Within ML-r2SCAN with spin–orbit coupling, monoclinic Gd2 O12 Se3 (P2_1/c, No. 14) is found to have a r2SCAN band gap with spin-orbit coupling of 4.74 eV.

Within ML-HSE06, on the structure from r2SCAN+U, of the electrons alone, at long wavelengths, monoclinic Li3 O12 Th1 V4 (C2, No. 5) is found to have an optical birefringence of 0.166.

Within ML-r2SCAN with spin–orbit coupling, triclinic Cd1 Cu4 Ge2 Hg1 S2 Se6 (P-1, No. 2) is found to have a valence-band spin-splitting coefficient α of 0.2640 eV Å.

orthorhombic silver titanyl phosphate (Pna2_1, No. 33) was studied in ML-r2SCAN+U and HSE06, where its maximum effective transverse piezoelectric stress constant of a clamped thin film equals 0.93 C m⁻².